Note: every value here is a machine-learned estimate of the named method's result; none was calculated or measured. Some random noise has been added.

For the binding energy (positive if they attract) (between neutral defects) for Cr incorporated on the Mo sublattice adjacent to the Ni interstitial in molybdenite (MoS₂) (P6₃/mmc), the ML-HSE06 value is 1.3 eV.
The segregation energy per atom (most stable interface position minus a position inside the semiconductor) that ML-r2SCAN assigns to Sb substituting for Si at the boundary between Si(001) and a film of NbNi3 (remark: an idealized interface) is -0.6 eV.
Evaluating the binding energy (neutral defects, positive = bound) for the complex formed by the Mo interstitial and Al incorporated on the Zn sublattice in ZnO with ML-HSE06 gives about 0.5 eV.
The ML-r2SCAN prediction for the segregation energy of the Al_i defect in the interfacial region of Pt2Si/Si(111) (remark: an idealized interface) is -3.12 eV.
Property: association energy (neutral defects, > 0 is attractive); system: a nearest-neighbor Al_i–Na_i pair in Ge; ML-HSE06 value: 0.8 eV.
The ML-HSE06 data give the pair binding energy (energy released on pairing) for neutral defects for Pd on the Sc site neighboring a Cu interstitial defect in cubic Sc₂O₃ (Ia-3, No. 206) as 2.27 eV.
The table lists the ML-r2SCAN+rVV10 impurity-modified work of separation for In(101)/B-terminated VB2(0001) (aluminium diboride type) with H at a coverage of 0.43 ML between film and substrate (remark: this method has passed no lab check, and failed one on pairs that react) as 1.12 J/m2.
Modelling interstitial C next to interstitial Li in cubic Sc2O3 (Ia-3) with ML-HSE06, one finds that the association energy for neutral pair from neutral constituents (positive means attraction) is about 2.6 eV.
What does ML-r2SCAN give for the segregation energy (dopant energy at the best interface site minus that inside the semiconductor) of the Au interstitial at the Si(110) face beneath a layer of YZn (remark: an idealized interface)? -2.64 eV.
ML-r2SCAN+rVV10 predicts the relaxed interfacial work of separation for the Cu(111)/LiTaO3(10-10) (lithium niobate type) boundary decorated with F at 2.1 atoms per nm² (remark: this method failed a lab check: a work of adhesion's change between two substrates) to be about 0.8 J/m2.
